Predictions of a model fitted to DFT for possibly hypothetical materials

BaCu2GeS4 [P3121] was studied in ML-DFT (r2SCAN), where its ε_s equals 10.5.

Within ML-DFT (r2SCAN), a neutral Be vacancy (V_Be) in Mg7Be8InS16 [No. 3] (Be-rich regime) is found to have an energy of formation of 0.60 eV.

a-AlN/indium arsenide was studied in ML-r2SCAN with hybrid band edges (remark: a learned potential made the glass; this method failed a lab check), where its conduction band offset (AlN relative to InAs) equals 2.38 eV.

Within ML-r2SCAN+U, Rb3KFe2O8 [No. 3] is found to have a G of 13.0 GPa.

Within ML-r2SCAN+U+rVV10, a (011) slab of LuInO3 [No. 62] is found to have a specific surface energy of 1.67 J m-2.

Nd replacing Ra (Nd_Ra) in Ra3P2O8 [No. 166] was studied in ML-hybrid DFT (HSE06) (remark: further charges may be stable; 4f levels left out), where its E(0/+) - E_VBM equals 5.86 eV.

Within ML-DFT (r2SCAN), MnCd2PdN [No. 123] is found to have a formation energy of -0.23 eV per atom.

A (001) slab of KNi2Si2 [No. 139] was studied in ML-DFT (r2SCAN), where its E_vac − E_F equals 1.43 eV.

Within ML-DFT (r2SCAN), TlAlSiO4 [No. 173] is found to have an incompressibility of 53 GPa.

Within ML-r2SCAN+rVV10 with HSE06 band edges, barium stannate (110) (Pm-3m) contacted by HfW2(100) (Fd-3m) (remark: this method failed a lab check) is found to have an n-type Schottky barrier height of -0.68 eV.

Mg(0001) on TiSi2(111) (C54 structure) was studied in ML-r2SCAN+rVV10 (remark: this method failed a lab check), where its work of interfacial separation per unit area equals 1.55 J m-2.

Au3SbS3 [No. 161] was studied in ML-HSE06 + spin-orbit coupling, where its average electron effective mass equals 0.39 m₀.

Within ML-DFT (r2SCAN), amorphous La–Ba–Ga–O (25.2 at.% La, 9.6 at.% Ba, 7.1 at.% Ga and 58.1 at.% O) (remark: a learned potential made the glass) is found to have a static dielectric constant ε_0 of 21.2.

Co on Sc's site in Cu2ScGaO4 [P-3m1] (in the growth that favours it most) was studied in ML-r2SCAN with HSE06 band edges (remark: further charges may be stable), where its defect formation energy at mid-gap equals 0.06 eV.

Within ML-r2SCAN+rVV10 with HSE06 band edges, P3121 BaZnO2(10-10) on Pnma YF3(101) is found to have a valence band offset (BaZnO2 relative to YF3) of 4.05 eV.

Within ML-hybrid DFT (HSE06), GaRh3O6 [No. 14] is found to have a formation energy of -1.11 eV per atom.

GaCu2AgSn2 [No. 187] was studied in ML-DFT (r2SCAN), where its estimated bandgap energy equals 0.00 eV.

Within ML-DFT (r2SCAN), amorphous Si–Al–O–N (31.5 at.% Si, 6 at.% Al, 43.8 at.% O and 18.8 at.% N) (remark: a learned potential made the glass) is found to have a formation energy E_f of -2.28 eV per atom.

A (001) slab of GdSn3P3N [No. 123] was studied in ML-r2SCAN+rVV10, where its E_vac − E_F equals 4.34 eV.

Y20Zr9N32 [Cm] was studied in ML-hybrid DFT (HSE06), where its estimated bandgap energy equals 1.35 eV.

Within ML-hybrid DFT (HSE06), BaAl2Se4 [Cccm] is found to have an ion-clamped dielectric constant of 4.67.

Within ML-DFT (r2SCAN), amorphous Ge30Mg15Te55 (remark: a learned potential made the glass) is found to have a static dielectric constant ε_0 of 22.5.

Zr5Nb4C5O4 [I4/mmm] was studied in ML-DFT (r2SCAN), where its G equals 131 GPa.

Within ML-r2SCAN+rVV10 with HSE06 band edges, palladium(100)/α-In2Se3 monolayer (octahedral indium down) (remark: this method failed a lab check) is found to have an n-type Schottky barrier height of -0.15 eV.